sinoite (disilicon dinitride oxide), missing silicon atom by ML-r2SCAN with HSE06 band edges (remark: further charges may be stable) => transition level above valence band (+1/0) 1.33 eV
monoclinic XeF4(10-2)/cubic KCl(100) by ML-r2SCAN+rVV10 (remark: this method failed a lab check) => work of separation 0.19 J/m²
CsKSn2S3 in R-3m by ML-r2SCAN+rVV10 => shear modulus 10.9 GPa
SrMgTlCo2O8 in #166 by ML-r2SCAN+U and HSE06 => electronic permittivity 5.51
Y4Bi2O (110) in #139 by ML-DFT-r2SCAN => surface energy 0.72 J/m2
R-3m Sr3V2O8(0001) on P21/m HfS3(001) by ML-r2SCAN+rVV10 with HSE06 band edges => valence offset (film less substrate) 0.79 eV
rhombohedral Sb(01-15)/γ-Sr2GeSe4(100) interface by ML-r2SCAN+rVV10 with HSE06 band edges (remark: this method failed a lab check) => electron barrier 1.16 eV
InNi4Ir in #65 by ML-DFT-r2SCAN => shear modulus 82 GPa
Ti6N5 in #12 by ML-DFT-r2SCAN => formation energy -1.85 eV/atom
interface between crystalline Lu3ScC4 and a-Al2O3 by ML-DFT-r2SCAN (remark: a learned potential made the glass) => unrelaxed work of separation 3.53 J/m²
Ti3Mn5Ni4I18F12 in #148 by ML-r2SCAN+U => hole mass 1.56 m_e
neodymium oxybromide (NdOBr) in #129, (001) face by ML-DFT-r2SCAN (remark: 4f levels left out) => ionization energy 7.49 eV
interface between crystalline MoZrC2 and a-ZrO2 by ML-DFT-r2SCAN (remark: a learned potential made the glass) => unrelaxed work of separation 1.95 J/m²
RbLiHg2Cl6 in #148, neutral missing chlorine atom, in the chlorine-rich limit by ML-DFT-r2SCAN => formation energy 2.31 eV
LaPb3/β-Ga2O3(001) stack by ML-DFT-r2SCAN => interface energy -1.41 J/m²
amorphous Mg41Al35S24 oxide by ML-DFT-HSE06 (remark: a learned potential made the glass) => estimated gap with tail states 5.32 eV
La7Sn3C2 (221) in #65 by ML-RPBE => adsorption energy of CO by RPBE -1.69 eV
Nb20Tc2Mo3Rh25 in #26 by ML-DFT-r2SCAN => shear modulus 92 GPa
interface between a-Hf0.9Si0.1O1.45N0.36 and InP by ML-r2SCAN with hybrid band edges (remark: a learned potential made the glass; this method failed a lab check) => electron barrier 2.34 eV
ML Sb2Te3 contacted by Ti(0001) by ML-r2SCAN+rVV10 with HSE06 band edges (remark: this method failed a lab check) => electron barrier -0.16 eV
Sr7CaMnSn7O24 in #160 by ML-r2SCAN+U => hole mass 2.47 m_e
a-SiO2–Y2O3–Ta2O5 (68.4 mol% SiO2, 19.7 mol% Y2O3, 11.8 mol% Ta2O5) by ML-DFT-r2SCAN (remark: a learned potential made the glass) => formation energy -3.18 eV/atom
RbPTeO5 in P-1 by ML-DFT-r2SCAN => hole mass 3.10 m_e
In0.375Al0.625Sb/GaSb heterostructure, coherently strained to (001)-oriented Zn0.375Cd0.625Se by ML-HSE06 with spin–orbit coupling (remark: this method failed a lab check) => electron barrier from the first layer into the second -0.02 eV
La3LuO6 in #148 by ML-DD-RSH-CAM with spin-orbit coupling => estimated band gap 6.68 eV
AcCrO4 in #14 by ML-DFT-HSE06 => estimated band gap 2.33 eV
BiScGaO6 in P-31c by ML-DFT-r2SCAN => formation energy -1.84 eV/atom
Ti5Mn4 in #139 by ML-DFT-PBEsol => shear modulus 54 GPa
La2ScGaO6 (100) in #14, from the bulk band edges by ML-DFT-HSE06 => ionization energy 7.00 eV
TiTe5 in #63 by ML-r2SCAN+rVV10 => shear modulus 12.7 GPa
In0.625Ga0.375As/Al0.75Ga0.25As0.375Sb0.625 heterostructure, coherently strained to (110)-oriented Zn0.125Mg0.875Se by ML-HSE06 with spin–orbit coupling (remark: this method failed a lab check) => hole barrier from the first layer into the second -0.19 eV
a-Si0.7La0.3O1.51N0.23 by an ML model of a learned potential => density 3.74 g/cm³